{"compound": "Sr3As8Te3", "space_group": "P21/m", "system": "(10-1) surface, from the bulk band edges", "method": "ML-HSE06", "electron affinity [eV]": 3.4}
{"compound": "Te2GeP2", "space_group": "P21/c", "system": "(010) surface, from the bulk band edges", "method": "ML-r2SCAN+rVV10", "electron affinity [eV]": 4.3}
{"compound": "PVO5", "space_group": "P21/c", "system": "(11-2) surface, from the bulk band edges", "method": "ML-r2SCAN", "electron affinity [eV]": 7.2}
{"compound": "Sc2Si4CN6", "space_group": "P21/c", "system": "(001) surface, from the bulk band edges", "method": "ML-r2SCAN", "electron affinity [eV]": 2.5}
{"compound": "ZnGa2O2S2", "space_group": "C2", "system": "(001) surface, from the bulk band edges", "method": "ML-r2SCAN", "electron affinity [eV]": 4.2}
{"compound": "BeSnSb2", "space_group": "I-42d", "system": "(112) surface, from the bulk band edges", "method": "ML-HSE06", "electron affinity [eV]": 4.2}
{"compound": "Fr3As2Br9", "space_group": "P-3m1", "system": "(0001) surface, from the bulk band edges", "method": "ML-HSE06", "electron affinity [eV]": 3.4}
{"compound": "TiNi2O4", "space_group": "P42/mbc", "system": "(100) surface, from the bulk band edges", "method": "ML-r2SCAN", "electron affinity [eV]": 4.3}
{"compound": "Be(C4H6N8)(N3)2", "space_group": "P-1", "system": "(01-1) surface, from the bulk band edges", "method": "ML-r2SCAN+rVV10", "electron affinity [eV]": 2.6}
{"compound": "BaNi(CO3)F2", "space_group": "P63/m", "system": "(10-10) surface, from the bulk band edges", "method": "ML-HSE06", "electron affinity [eV]": 1.2}
{"compound": "SnO2", "space_group": "Pbcn", "system": "(111) surface, from the bulk band edges", "method": "ML-r2SCAN", "electron affinity [eV]": 5.9}
{"compound": "BaMgPF", "space_group": "P4/nmm", "system": "(101) surface, from the bulk band edges", "method": "ML-HSE06", "electron affinity [eV]": 1.7}
{"compound": "VGa4As3Se2", "space_group": "Pbam", "system": "(001) surface, from the bulk band edges", "method": "ML-HSE06", "electron affinity [eV]": 4.3}
{"compound": "ZnFe2O4", "space_group": "Fd-3m", "system": "(211) surface, from the bulk band edges", "method": "ML-HSE06", "electron affinity [eV]": 3.9}
{"compound": "Sr2AcInSe5", "space_group": "Cmc21", "system": "(010) surface, from the bulk band edges", "method": "ML-r2SCAN+rVV10", "electron affinity [eV]": 4.5}
{"compound": "CdIn4P4S", "space_group": "I4/m", "system": "(101) surface, from the bulk band edges", "method": "ML-r2SCAN+rVV10", "electron affinity [eV]": 4.3}